Approximate values: calculated results with some random noise added.

The approximate HSE06 value of the pairing energy for neutral defects (positive = bound) for the fluorine–strontium complex (F_O–Sr_Hf) in HZO (Pc, ordered mixed crystal) is about 4.70 eV.
The approximate r²SCAN result for the energy difference ΔE (Ge site in the 2nd Si0.25Ge0.75 atomic plane minus main interfacial site) of Bi in place of Ge or Si at the interface of Ge on Si0.25Ge0.75(001) (1.59×10¹⁴ per cm²) (remark: the alloy is an ordered stand-in) is -0.07 eV.
Entry for the bismuth–nitrogen complex (Bi_Si–N_i) in diamond cubic silicon: approximate r²SCAN ε(+2/+1) − Ev = about -0.41 eV.
In the case of a film of Rh (110) on HoAuSn (110) (remark: this method failed a lab check: a barrier's change between two metals on one substrate; 4f levels left out), the ΦBn from approximate r2SCAN+rVV10 with HSE06 band edges is 0.01 eV.
This section concerns interstitial gallium diffusion in aluminum nitride (P63mc, wurtzite, q = +1), whose activation barrier for 3D migration (upper bound) in approximate r²SCAN is 1.30 eV.
The approximate HSE06 result for the segregation energy from bulk Si0.25Ge0.75 of Br_i at the Ge/Si0.25Ge0.75(001) heterointerface (impurity sheet density 1.59×10¹⁴ cm⁻²) (remark: the alloy is an ordered stand-in) is about -0.19 eV.
If you need the relative energy for N-site substitution in the fourth GaN atomic layer (main interface site = 0) for As substituting for N at the In0.25Ga0.75N/GaN(0001) heterointerface (impurity sheet density 2.85×10¹⁴ cm⁻²), approximate r²SCAN gives 0.49 eV.
Note on monolayer GeSe contacted by Al (111): work of separation without relaxation with approximate r2SCAN+rVV10 is 0.75 J m-2.
Method: approximate HSE06; property: metastable Ec − ε(+2/+1); structure: Zr on Si's site next to a vacancy of O in alpha-quartz SiO2 (P3221) (remark: Zr_Si–v_O(+2) may not be converged); value: 3.67 eV.
Modelling the silver–indium complex (Ag_Zn–In_Zn) in wurtzite zinc(II) oxide with approximate HSE06, one finds that the pairing energy for neutral defects (positive = bound) is about 1.3 eV.
Within approximate r2SCAN+rVV10 with HSE06 band edges, the ΦBn for I4/mcm Cr5B3(001) on P4/nmm Bi2OS2(001) (remark: this method failed a lab check: a barrier's change between two metals on one substrate) comes to about -0.04 eV.
With approximate HSE06, the energy barrier for three-dimensional migration for magnesium-vacancy-assisted migration of magnesium-site indium in magnesia (Fm-3m, rock-salt, q = -1) is about 1.76 eV.
Method: approximate r²SCAN; property: segregation energy per point defect; structure: a Σ13(510) grain boundary in Cu with C in hole 1 and C for its roomy atom; value: -0.77 eV.
For interstitial iron diffusion in titania (I41/amd, anatase, q = +3, unpaired electrons: 5), we find the approximate HSE06 energy barrier for three-dimensional migration to be about 1.09 eV.
Property: impurity segregation energy from the bulk; system: Sn for Si in plane 2 (site 1, with 4 Si as neighbours) at a contact of amorphous Ti0.50Si0.50 on Si, sample 1; approximate HSE06 with spin–orbit coupling value: -0.4 eV.
